amorphous W78N18Zn4
functional: ML-r2SCAN meta-GGA
remark: a learned potential made the glass; the modulus is about 15% above a fully relaxed glass's
Young's modulus of elasticity: 229 GPa

amorphous In42Ga35Zn23 oxide
functional: ML-r²SCAN+rVV10
remark: a learned potential made the glass
Young's modulus of elasticity: 106 GPa

Ga₄₀As₅₀Sb₁₀ glass (at.%)
functional: ML-r²SCAN+rVV10
remark: a learned potential made the glass
Young's modulus of elasticity: 54 GPa

Ge₃₀As₂₆Se₄₄ glass
functional: ML-r²SCAN+rVV10
remark: a learned potential made the glass
Young's modulus of elasticity: 24.4 GPa

amorphous Al70Ti30 oxide
functional: ML-r²SCAN+rVV10
remark: a learned potential made the glass
Young's modulus of elasticity: 151 GPa

(SiO₂)₀.₆₄₉(Al₂O₃)₀.₁₅₅(B₂O₃)₀.₁₅₅(P₂O₅)₀.₀₄₁ glass
functional: ML-r²SCAN+rVV10
remark: a learned potential made the glass
Young's modulus of elasticity: 59 GPa

amorphous Fe77Nb11B5Si7
functional: ML-r2SCAN meta-GGA
remark: a learned potential made the glass; the modulus is about 15% above a fully relaxed glass's
Young's modulus of elasticity: 147 GPa

(In₂O₃)₀.₈₈₇(GeO₂)₀.₁₁₃ glass
functional: ML-r²SCAN+rVV10
remark: a learned potential made the glass
Young's modulus of elasticity: 107 GPa

glassy Hf₇₆Ta₂₄
functional: ML-r2SCAN meta-GGA
remark: a learned potential made the glass; the modulus is about 15% above a fully relaxed glass's
Young's modulus of elasticity: 92 GPa

Ge₃₄Si₁₆Te₃₇S₁₃ glass
functional: ML-r²SCAN+rVV10
remark: a learned potential made the glass
Young's modulus of elasticity: 28.4 GPa

Zr₁₁B₁₇P₇₂ glass
functional: ML-r2SCAN meta-GGA
remark: a learned potential made the glass; the modulus is about 15% above a fully relaxed glass's
Young's modulus of elasticity: 78 GPa

(SiO₂)₀.₈₆(CaO)₀.₁₄ glass
functional: ML-r²SCAN+rVV10
remark: a learned potential made the glass
Young's modulus of elasticity: 66 GPa